Estimated by a model fitted to DFT

bixbyite scandium(III) oxide, Taᵢ diffusion, +5 charge state | ML-estimated r²SCAN | migration barrier 2.32 eV
fluorite-type calcium difluoride, Srᵢ diffusion, +2 charge state | ML-estimated HSE06 | migration barrier 2.35 eV